| compound | space group | functional | result |
|---|---|---|---|
| AlPt₁₀Mn₄As | P2/m | ML-r²SCAN | absolute value of the spin polarization at EF 1 % |
| ThNaLiF₆ | P3̄ | ML-r²SCAN | wavenumber ν̃ of the most intense IR line 293 cm⁻¹ |